According to ML-r²SCAN with HSE06 band edges, antisite phosphorus on the gallium sublattice in LaGaP2 (space group No. 122) (remark: further charges may be stable) has a (+/0) charge transition level above the VBM of 0.6 eV. At the ML-r²SCAN+rVV10 with HSE06 band edges level, a hydrogen interstitial in AlW4Se8 (space group No. 216) (remark: further charges may be stable) shows a (+/0) charge transition level above the VBM of 0.8 eV. According to ML-r²SCAN with HSE06 band edges, interstitial sulfur in olivine-type Ca2SiS4 (remark: further charges may be stable) has a (+/0) charge transition level above the VBM of 0.8 eV. At the ML-DFT-HSE06 level, O vacancy in Sr3MgTa2O9 (space group P-3m1) (remark: further charges may be stable) shows a (+/0) charge transition level above the VBM of 4.3 eV. According to ML-DD-RSH-CAM, a hydrogen interstitial in In2Ti2O7 (space group No. 12) (remark: further charges may be stable) has a (+/0) charge transition level above the VBM of 4.9 eV. According to ML-r²SCAN+rVV10 with HSE06 band edges, antisite selenium on the rubidium sublattice in Rb2K12Se7 (space group No. 174) (remark: further charges may be stable) has a (+/0) charge transition level above the VBM of 0.7 eV. According to ML-DD-RSH-CAM, an oxygen-site vacancy in La2BiV3O12 (space group No. 2) (remark: further charges may be stable) has a (+/0) charge transition level above the VBM of 4.5 eV. According to ML-DFT-HSE06, La on Ca's site in Ca6GaN5 (space group P63/mcm) (remark: further charges may be stable) has a (+/0) charge transition level above the VBM of 1.6 eV. At the ML-r²SCAN with HSE06 band edges level, interstitial tin in SnF4 (space group No. 43) (remark: further charges may be stable) shows a (+/0) charge transition level above the VBM of 5.0 eV. According to ML-r²SCAN with HSE06 band edges, nitrogen at the oxygen position in cuprite (Cu2O) (remark: further charges may be stable) has a (+/0) charge transition level above the VBM of 0.2 eV. At the ML-r²SCAN with HSE06 band edges level, aluminum at the zinc position in Zn11I2O18 (space group No. 147) (remark: further charges may be stable) shows a (+/0) charge transition level above the VBM of 2.6 eV. According to ML-r²SCAN with HSE06 band edges, potassium at the cesium position in Cs2Cu3ZrF12 (space group No. 11) (remark: further charges may be stable) has a (+/0) charge transition level above the VBM of 1.1 eV.